compound	space group	functional	ωp [eV]
La2CoCu3	Pmm2	ML-r2SCAN meta-GGA	2.9
Au28CoCr2NiSc6	P4mm	ML-r2SCAN meta-GGA	3.6